Estimated by a model fitted to DFT

When vacancy-mediated Ta diffusion on the Si sublattice in 3C-SiC in F-43m, No. 216 (2- charge state) is calculated with ML-DFT (r2SCAN), the migration barrier is 3.78 eV.
When Ba on Hf's site next to Li on Hf's site in monoclinic HfO2 in P21/c is calculated with ML-estimated hybrid DFT (HSE06) (remark: shallow levels aren't counted), the (0/-1) CTL above the VBM is 0.98 eV.
When a defect pair of Cu incorporated on the Al sublattice and an Al vacancy (CuAl–VAl) in α-Al2O3 in R-3c, No. 167 is calculated with ML-estimated hybrid DFT (HSE06) (remark: shallow levels aren't counted), the (-1/-2) CTL below the CBM is 6.29 eV.